{"formula": "Rb2Mn3S4", "sg": "Ibam", "xc": "ML-r2SCAN+rVV10 and HSE06", "static k value": 7.4}
{"formula": "Sc3Ga5O12", "sg": "Ia-3d", "xc": "ML-DFT-r2SCAN", "static k value": 20.4}
{"formula": "HgAl2HfO6", "sg": "I4/mmm", "xc": "ML-DFT-r2SCAN", "static k value": 19.8}
{"formula": "K2Ca2NClF2", "sg": "R-3m", "xc": "ML-DFT-r2SCAN", "static k value": 10.3}
{"formula": "Ba10Pu6HfNpO26", "sg": "P-1", "xc": "ML-r2SCAN+U+rVV10", "static k value": 22.5}
{"formula": "C6H8N2O4", "sg": "P21/c", "xc": "ML-PBE0", "static k value": 4.26}
{"formula": "ThHf2O6", "sg": "C2/m", "xc": "ML-DFT-r2SCAN", "static k value": 17.2}
{"formula": "Ca2As2S7", "sg": "P-1", "xc": "ML-DFT-HSE06", "static k value": 10.6}
{"formula": "Hf15TiO32", "sg": "Im-3m", "xc": "ML-DFT-HSE06", "static k value": 31.6}
{"formula": "La3SbO3", "sg": "C2/m", "xc": "ML-DFT-r2SCAN", "static k value": 27.0}
{"formula": "Sr3ZnSnO6", "sg": "R-3c", "xc": "ML-DFT-r2SCAN", "static k value": 15.1}
{"formula": "Cs2CoO3", "sg": "Cmce", "xc": "ML-r2SCAN+U and HSE06", "static k value": 9.3}
{"formula": "NiV5(PO4)6", "sg": "F-43m", "xc": "ML-r2SCAN+U and HSE06", "static k value": 11.2}
{"formula": "Ca3Al3N5", "sg": "P4/mmm", "xc": "ML-DFT-r2SCAN", "static k value": 17.0}
{"formula": "NbCaMn2O5", "sg": "P4/mmm", "xc": "ML-r2SCAN+U and HSE06", "static k value": 31.8}
{"formula": "Ni(SHN)2", "sg": "P321", "xc": "ML-r2SCAN+rVV10 and HSE06", "static k value": 7.3}